Estimates, from a fitted model

Columns: ML-estimated fundamental gap [electronvolts]; ML-estimated elastic modulus E [GPa]; ML-estimated highest phonon frequency [meV]; ML-estimated room-temperature thermal conductivity [W/mK]
Fe₁₅I₂S₁₅ is 0.77, 54, 50.1, 3.2
ZrAs₂Cl₈O₃ is 3.66, 18.2, 105, 1.1
sodium magnesium telluride Na₂MgTe₂ is 2.94, 26.4, 30.3, 1.3
As₂HgRb₄ is 1.19, 17.5, 30.1, 0.9
cerium aluminum vanadium oxide Ce₃AlVO₇ is 2.03, 153, 88.0, 2.7
cesium sodium chromium oxide Cs₁.₆Na₀.₄CrO₄ is 2.98, 33.9, 116, 1.2
LaMg3P3 is 1.12, 95, 42.6, 3.4
Ce₃AsS₅Cl₂ is 2.39, 63, 45.8, 1.0
CuO0.986Cl0.014 is 1.47, 88, 72.2, 6.5
cesium lanthanum magnesium sulfide CsLaMgS₃ [No. 63] is 3.75, 40.9, 43.1, 1.0
lithium cesium vanadium oxide Li₀.₁₅Cs₀.₈₅VO₃ is 2.86, 33.7, 123, 1.3
Sr₂SbI₇Cl₈ is 1.75, 14.6, 37.6, 0.47
lithium iron ytterbium oxide LiFe₄.₆Yb₀.₄O₈ [No. 212] is 1.78, 157, 91.2, 5.5
Al₃Ca₁₀Br₃O₁₃ is 5.94, 119, 99.0, 2.6
NaCdBO3 is 4.04, 80, 159, 2.6
cesium zinc selenide Cs₂Zn₃Se₄ is 3.19, 37.5, 30.6, 0.8
zinc cadmium chloride Zn₀.₉Cd₀.₁Cl₂ is 5.84, 23.6, 40.8, 1.4
BiCdNd₂ClO₅ is 2.95, 89, 73.2, 1.5
P₂H₈CuCl₄ is 3.08, 19.5, 320, 1.5
SAs0.95Ge0.05 is 2.18, 19.9, 50.3, 1.5
NbSb₂Se₄ is 0.62, 51, 34.0, 0.9
CdS₀.₂Te₀.₈ [No. 186] is 1.48, 39.6, 33.8, 1.7
Na2VCuS4 is 1.73, 26.7, 59.7, 1.5
CsNb₃Se₂O₁₂ is 3.48, 83, 120, 1.6
CoSeClO3 is 3.21, 54, 103, 1.9
Na2ZnGe2Se5.76S0.24 is 2.39, 31.8, 43.9, 0.9
N₂H₈Pb₀.₆Hg₀.₄Cl₆ is 3.48, 15.8, 306, 0.8
HgI₀.₀₅Br₁.₉₅ is 3.32, 16.2, 29.1, 0.48
CsInI₄O₁₂ is 4.14, 38.0, 101, 1.0
Cd₄Te₃O is 1.01, 38.3, 45.2, 1.4
In7C3N3 [P63mc] is 0.88, 143, 102, 12
Zn₆Ho₆As₄Se₆O₁₅ is 2.61, 95, 86.0, 1.6